Neural-network predictions for possibly hypothetical materials.

compound	functional	remark	hole barrier [eV]
film of Ti₉Se₂(010) on Ba₃MgNb₂O₉(011̄1)	ML-r2SCAN+rVV10 with HSE06 band edges	this method failed a lab check	3.94